Estimated by a model fitted to DFT

1. TiSi2 (001) (Fddd)/ε-Ni3N (0001) junction: estimated r2SCAN+rVV10 work of separation 4.77 J/m²
2. cubic HoTe (100)/hexagonal NbSe2 (0001) junction: estimated r2SCAN+rVV10 work of separation 1.08 J/m²